## Ni3Cu intermetallic (P4/mmm, no. 123), (100) surface
ML-r²SCAN results
γ_surf: 2.3 J/m²